Approximate values from a learned model for possibly hypothetical materials (not simulated directly)

At the ML-r²SCAN+rVV10 level, hexagonal WS$_2$(0001) on a cubic Ar(100) substrate shows an interface dipole of 0.14 eV. According to ML-r²SCAN+rVV10, hexagonal BN(0001) on a cubic GaSb(111)A substrate has an interface dipole of -0.37 eV.